Approximate values: calculated results with some random noise added.

[approximate DFT-HSE06] The binding energy (positive if they attract) (between neutral defects) for a complex of Ga-site Si and As-site C (Si_Ga–C_As) in ZB gallium arsenide is about 2.21 eV.
In the case of a complex of Hf-site Ti and O-site F (Ti_Hf–F_O) in hafnium oxide (Pca21), the lowest energy found relative to the nearest pair (charge +1, 4.94 Å apart) from approximate DFT-r2SCAN is about 0.0 eV.
Entry for ScGa2 on a GaN(000-1) substrate (remark: this method failed its lab check): approximate r2SCAN with HSE06 band edges electron barrier = about 0.54 eV.
Question: For the junction between In0.875Al0.125As and In0.5625Al0.375Ga0.0625As0.75P0.25 grown on InP(001), what is the hole barrier from the first layer into the second in approximate HSE06 with spin–orbit coupling? Answer: about 0.52 eV.
If approximate DFT-r2SCAN is used for Ti migration by the vacancy mechanism in CoSi2 (Fm-3m, fluorite-type, on Co's site, paired with a vacancy of Co), the resulting migration barrier (in all three dimensions) is 2.95 eV.
The top of the highest hop in which the guest moves that approximate DFT-HSE06 assigns to vacancy-assisted diffusion of substitutional Be on In sites in zincblende indium phosphide (F-43m, net charge -4) (remark: The guest and the vacancy have formal charges of one sign, so they may repel, and be kept together only by the definition) is 1.86 eV.
According to approximate HSE06 with spin–orbit coupling, the electron barrier from the first layer into the second for the junction between Ge and Al0.6875Ga0.3125P0.8125Sb0.1875 grown on Ge(110) (remark: this method failed a lab check: barrier for electrons) equals 0.1 eV.
The approximate DFT-HSE06 metastable transition level above valence band (+1/0) for a complex of an O vacancy and a Ga vacancy (V_O–V_Ga) in IGZO (P2/m, ordered alloy) is about 0.70 eV.
[approximate DFT-HSE06] The binding energy (positive if they attract) (C_O(0) + H_i(+1) → C_O–H_i(+1)) for C on O's site next to interstitial H in beta-Ga2O3 (C2/m) is 0.12 eV.
Going by approximate DFT-HSE06, the binding energy (positive if they attract) (between neutral defects) for a complex of an interstitial H atom and Ga-site Ca (H_i–Ca_Ga) in alpha-gallium nitride should be about 4.2 eV.
Next is B_i migration in orthorhombic yttrium fluoride (Pnma, singly negative, unpaired electrons: 2) (remark: In HSE06 the form with 0 unpaired electrons is 0.13 eV lower, and its own barrier is 1.29 eV), where approximate DFT-r2SCAN puts the migration barrier (within the (1 0 0) plane) at 0.91 eV.
The value we adopt for the approximate DFT-r2SCAN migration barrier (along [0 1 0]) of Mn migration by the interstitial mechanism in Al2O3 (C2/m, θ-phase, charge +2, unpaired electrons: 5) is 0.42 eV.
Estimated energy relative to the main interface site (in place of Ga, in the third atomic layer of GaAs) for B in place of Al or Ga at the interface of Al0.25Ga0.75As on GaAs(001) (1.56×10¹⁴ per cm²) (approximate DFT-HSE06): 0.0 eV.
With the approximate DFT-HSE06 functional, the binding energy (positive if they attract) (Fermi level at the conduction band's bottom) for a complex of interstitial C and Si-site vanadium in 4H-silicon carbide works out to 1.19 eV.
The segregation energy (from the interior of In0.5Ga0.5P) for Ge substituting for Al, Ga or In at the In0.5Al0.5P/In0.5Ga0.5P(001) interface (0.78×10¹⁴ cm⁻²), according to approximate DFT-r2SCAN, is about -0.04 eV.
We report the approximate DFT-r2SCAN segregation energy (from the interior of In0.5Al0.5As) for Bi in place of As at the interface of In0.5Al0.5As on In0.5Ga0.5As(001) (1.44×10¹⁴ per cm²) as about -0.23 eV.
